Estimates, from a fitted model

Columns: ML-estimated total thermal conductivity [W/(m K)]; ML-estimated bulk modulus [GPa]
Zn0.6Hg0.4Se | 1.08 58
NaAl5Se8 | 1.60 31.3
Ba3SnSb2Te8 | 0.404 29.8
KSe | 1.10 18.3
Ag2Au4Se3 | 0.386 53
Cu0.88Ag0.09Li0.01InTe2 | 2.44 41.5
CoBiPbO3F | 1.08 62
Se0.8S0.2 | 1.33 14.3
BaBe2As2 | 4.21 62
V2Se | 6.9 108
NbCu3Te0.3O3.7 | 1.37 85
MnNb2Te4 | 1.72 52
Zn0.4Be0.6Se | 9.4 77
CeONb0.05Sb0.95Se2 | 0.74 65
RbPb2I5 | 0.334 12.1
MnCr2Se4 | 2.90 71
BaCr2Se4 | 1.47 55
Yb6SnPb6S23 | 0.90 45.8
CaIn2Te4 (P2_1/c, no. 14) | 0.75 25.3
NaSmSe2 | 2.39 39.1
Zn0.46Be0.54Se | 8.8 76
La4ZrSe4O4 | 1.76 82
Ca2As2O7 (P4_1, no. 76) | 3.07 88
Zr2Te3 | 4.46 58